Output of a DFT surrogate for possibly hypothetical materials (not simulated directly)

Task: estimate the ML model of the study of adsorption in HSE06 (starting from r2SCAN's structures) result for a (021)-oriented surface of orthorhombic CaGe (Cmcm, no. 63).
Answer: adsorption energy of H by HSE06 -0.26 eV

Q: What does ML-r²SCAN give for tetragonal LaY₁₄Ra (P4/mmm, no. 123)?
A: The bulk modulus is 32.6 GPa.

Task: estimate the ML-r²SCAN result for hexagonal H₃₆C₂₀N₂O₁₃ (P6₃/mmc, no. 194).
Answer: electronic permittivity 2.43

Q: What does ML-r2SCAN+rVV10 give for a (210)-oriented surface of tetragonal Tl₂SnCl₄ (I4/mmm, no. 139)?
A: The surface energy is 0.18 J/m².